Estimates, from a fitted model

The ML-estimated melting point of Cs$_3$Bi$_2$F$_9$ (cesium bismuth fluoride) is of order 932 kelvin.
The ML-estimated E_g of K$_3$BiAs$_2$S$_8$ is of order 1.7 electron-volts.
The ML-estimated electron work function of rhombohedral La$_{0.84}$Sr$_{0.16}$CuO$_3$ (lanthanum strontium copper oxide) (R-3c) is of order 4.7 electronvolts.
The ML-estimated E_g of Bi$_2$Se$_{2.4}$S$_{0.6}$ is of order 1.0 electron-volts.
The ML-estimated formation enthalpy per atom of SiCl$_3$ is of order -1.5 eV/at..
The ML-estimated highest optical phonon frequency of Sn$_{1.4}$IrSe$_{0.6}$ (tin iridium selenide) is of order 200 cm⁻¹.
The ML-estimated atomic volume of triclinic Sr$_8$H$_6$BrCl$_3$O (space group P-1) is of order 21 Å³.
The ML-estimated formation enthalpy per atom of Na2SnF6 is of order -3.0 eV/at..
The ML-estimated E_g of Rb0.04K0.96CeS2 is of order 2.9 electron-volts.
The ML-estimated elastic constant C44 of Ta$_{0.07}$W$_{0.93}$ intermetallic is of order 119 GPa.
The ML-estimated high-frequency dielectric constant of Tl2FeGeSe4 is of order 9.1.
The ML-estimated thermal conductivity λ of Ca$_{1.004}$Mg$_{0.982}$Fe$_{0.0106}$Ba$_{0.0004}$Mn$_{0.003}$C$_2$O$_6$ is of order 5.7 W/m·K.